Surrogate-model predictions for possibly hypothetical materials

amorphous Ti0.6P0.4O2.2/Ge interface by ML-r2SCAN with hybrid band edges (remark: a learned potential made the glass; this method failed a lab check) -> conduction band discontinuity (barrier for electrons) 1.62 eV